This document contains no calculations or measurements, only machine-learned estimates of what each named method would give. Some random noise has been added.

This section concerns interstitial Co and the B interstitial side by side in bixbyite Sc2O3, whose pair stabilization energy (energy saved by combining two neutral defects into a neutral complex) in surrogate HSE06 is about 1.7 eV.
Our surrogate HSE06 estimate of the defect binding energy (pair and separate parts all uncharged, positive means bound) for an interstitial Hf atom adjacent to interstitial H in La2O3 is 1.49 eV.
The surrogate HSE06 prediction for the neutral-state binding energy of one Si atom in place of a host Te atom next to an adsorbed Cr atom in monolayer MoTe2 is 1.4 eV.
Surrogate HSE06 | Li on the W sublattice directly beside one Zn atom adsorbed on the sheet in monolayer WSe2 (remark: all defects neutral) | defect-pair binding energy | 2.1 eV
The surrogate HSE06 value of the pair binding energy (energy of the isolated neutral defects minus that of the neutral pair) for the 1NN complex of a single P atom replacing Se with an interstitial Nb atom in ZnSe is 2.82 eV.
Estimated pair binding energy for a single Fe atom replacing Hf directly beside a single F interstitial in Hf0.5Zr0.5O2 in hafnia's polar orthorhombic form, with Hf and Zr in alternate (001) planes (remark: all defects neutral) (surrogate HSE06): about 1.43 eV.
The predicted neutral binding energy (referenced to the two isolated neutral defects, positive if pairing is favoured) for the nearest-neighbour pair of substitutional Te on the O site and the Nb_Ti substitutional defect in anatase TiO2, using surrogate HSE06, is -0.7 eV.
Surrogate HSE06 predicts the pair binding energy for Si on the S sublattice and one Ru atom adsorbed on the sheet on neighbouring sites in monolayer MoS2 (remark: all defects neutral) to be 3.03 eV.
Applied to the 1NN complex of Y substituting for In with Ag occupying one In site in bixbyite In2O3, surrogate HSE06 gives the pair dissociation energy (energy needed to split the neutral pair into isolated neutral defects) as -0.1 eV.
Using surrogate HSE06, we find that the pair binding energy (energy of the isolated neutral defects minus that of the neutral pair) for the nearest-neighbour pair of an extra Cr atom between lattice sites and the Sc interstitial in rutile SnO2 is 0.2 eV.
Applied to Ni substituting for W and a single P atom replacing W on neighbouring sites in monolayer WS2, surrogate HSE06 gives the binding energy (energy released when two neutral defects form a neutral pair) as about 1.8 eV.
Within surrogate HSE06, the neutral-pair binding energy (positive when the pair is more stable than its separate neutral parts) for Au at a site normally held by Si with S on the O sublattice as its nearest neighbour in orthorhombic Si2N2O comes to 1.8 eV.
